Estimated by a model fitted to DFT

formula & space group & system & theory & remark & result \\
\hline
monoclinic zirconium dioxide & - & B hopping between interstitial positions, q = -1 & ML-estimated r2SCAN meta-GGA & - & migration barrier 1.82 eV \\
4H-SiC & P63mc & Cd on C's site next to interstitial C & estimated HSE06 hybrid DFT & shallow levels aren't counted & transition level below conduction band (0/-1) 0.66 eV \\
monoclinic hafnia & - & defect pair of a P-for-Hf substitution and a P-for-Hf substitution & surrogate HSE06 hybrid DFT & shallow levels aren't counted & transition level above valence band (-2/-4) 5.17 eV \\
corundum (aluminum oxide) & - & defect pair of the O self-interstitial and a Cl-for-O substitution & surrogate HSE06 hybrid DFT & shallow levels aren't counted & transition level above valence band (+3/+2) 0.15 eV \\
Si (silicon) & - & defect pair of a vanadium interstitial defect and a H interstitial defect & surrogate HSE06 hybrid DFT & - & binding energy (positive if they attract) (H_i(0) + vanadium_i(+1) → H_i–vanadium_i(+1)) 1.86 eV \\
GaN (gallium nitride) & - & defect pair of a Li-for-Ga substitution and a K-for-Ga substitution & ML-predicted HSE06 hybrid DFT & - & binding energy (positive if they attract) (K_Ga(-1) + Li_Ga(-1) → K_Ga–Li_Ga(-2)) 0.94 eV \\